crystal & functional & remark & formation energy [eV/atom] \\
\hline
a-Ta0.75K0.25O2 & ML-r²SCAN+rVV10 & a learned potential made the glass & -2.95 \\